At the ML-DFT (r2SCAN) level, a (201) slab of Fe8Pd2Ga [C2/m, #12] shows an electron work function of 4.20 eV. At the ML-r²SCAN on a learned potential's paths level, Pd migration by the interstitial mechanism in YPd2Si [Pnma] (path: the easiest) shows a barrier height for migration of 0.32 eV. According to ML-DFT (r2SCAN), BaSr3Pd [Pm-3m, #221] has an E_form of -0.25 eV/atom. According to ML-DFT (r2SCAN), the crystalline MoOs/a-HfO2 interface, with 2 interfacial O atoms per nm² (remark: a learned potential made the glass) has a work per unit area to separate the interface without relaxation of 2.73 J m⁻². At the ML model of a dielectric-dependent hybrid with spin–orbit coupling level, β-AlGaO3/β-Al1.5In0.25Ga0.25O3 on β-Al0.75In0.25GaO3(010) (remark: this method failed a lab check) shows an Ev(β-AlGaO3) - Ev(β-Al1.5In0.25Ga0.25O3) of 0.20 eV. According to ML-DFT (r2SCAN), a neutral O vacancy in Y2C2O7 [Fd-3m, #227] (under oxygen-rich conditions) has a ΔEf of 4.66 eV. According to ML-r²SCAN+rVV10, amorphous (Ge0.62Ti0.26Si0.12)O2 (remark: a learned potential made the glass) has an E of 53 GPa. According to ML-r²SCAN+U+rVV10, MgGeS2 [P1, #1] has a predicted E_gap of 1.28 eV. According to an ML model of the study of adsorption in HSE06 (starting from r²SCAN's structures), a (102) slab of ZnIn2SiP4 [I-42m, #121] has an Ead of H using HSE06 of -0.30 eV. According to ML-DFT (r2SCAN), Ru alloyed with Hg (T = 550 K) has a grain boundary segregation free energy of -0.90 eV. According to ML-r²SCAN+rVV10, CaZnTeS [Cc, #9] has a shear modulus of elasticity of 10.1 GPa. At the ML-r²SCAN+rVV10 level, amorphous aluminum phosphorus silicon potassium oxide (Al0.58P0.2Si0.17K0.05O1.735) (remark: a learned potential made the glass) shows a density (d) of 2.64 g/cm^3.